1. MgRu on amorphous Al2O3 with 4.5 O/nm² between them: ML-r2SCAN (remark: a learned potential made the glass) unrelaxed work of separation 2.93 J/m²
2. Zr2FeAl3 (R-3m), (11-20) surface: ML-PBEsol work function 4.26 eV
3. junction between YScO₃ and NaTaO₃, strained to GdScO₃ (001): an ML model of a dielectric-dependent hybrid + spin-orbit coupling (remark: this method failed a lab check) hole barrier from the first layer into the second 0.15 eV
4. orthorhombic HgZn₃Si₂₁P₃ (Pmn2₁): ML-HSE06 estimated band gap 0.08 eV
5. cubic ScGa₇P₈ (F4̄3m), (110) face: ML-r²SCAN+rVV10 surface energy 0.97 J/m2
6. melt-quenched amorphous Ga₁₇Sb₈₃: ML-r²SCAN with HSE06's shift (remark: a learned potential made the glass; this method failed a lab check) estimated Tauc gap 0.37 eV
7. tetragonal Mg₇Mn₅V₄O₁₆ (P4mm): ML-r²SCAN+U and HSE06 static permittivity 12.5
8. rhombohedral Ga₃N₂O₂F₁₁ (R3): ML-r²SCAN and r²SCAN+rVV10 static permittivity 5.51
9. SrNb6O16 (P1): ML-r2SCAN shear modulus 71 GPa
10. crystalline W3MoC4 on amorphous SiO2: ML-r2SCAN (remark: a learned potential made the glass; this method failed a lab check) effective work function 4.28 eV
11. rhombohedral AuAlSeS (R3m): ML-r2SCAN mean electron mass 0.29 m_e
12. monoclinic Li₂HgSnTe₄ (Pc), (010) face: ML-r²SCAN+rVV10 ionization energy 5.58 eV
13. monoclinic LiTe₂SbO₈ (C2/c), (010) face, from the bulk band edges: ML-HSE06 ionization energy 8.27 eV
14. interface between Ca₅Ag₃ and diamond(110): ML-r2SCAN interface energy 3.78 J/m²
15. monoclinic BaInBi₂ (C2/c): ML-r²SCAN+rVV10 energy of formation -0.59 eV/atom
16. monoclinic ordered Ba₀.₅Sr₀.₅Si₂TeO₈ (Cm): ML-r²SCAN+U bulk modulus 87 GPa
17. melt-quenched amorphous Co₃₁Cr₆Nb₆N₅₇: ML-r2SCAN (remark: a learned potential made the glass) formation energy -0.03 eV/atom
18. tetragonal AgAlSiTe₄ (I4̄): ML-r2SCAN shear modulus 17.8 GPa
19. melt-quenched amorphous 46.2B₂O₃·21.8K₂O·31.9SiO₂: ML-r²SCAN+rVV10 (remark: a learned potential made the glass) formation energy -2.60 eV/atom
20. orthorhombic Pd₂Au₂Fe₃ (Cmcm): ML-r2SCAN plasma frequency 5.03 eV
21. junction between InAs and Cd₀.₆₈₇₅Hg₀.₃₁₂₅S, strained to InP (110): ML-HSE06 + spin-orbit coupling (remark: this method failed a lab check) hole barrier from the first layer into the second 1.24 eV
22. orthorhombic (NO₂)₈(PdClF₅)(PdF₆)₇ (Amm2): ML-r2SCAN electronic permittivity by r2SCAN 2.85
23. monoclinic K₂CdZrSe₄ (P2/m): ML-r²SCAN+rVV10 hole mass 0.64 m_e
24. monoclinic Pr₃Ag₂Al₄ (C2/m): ML-r2SCAN bulk modulus 67 GPa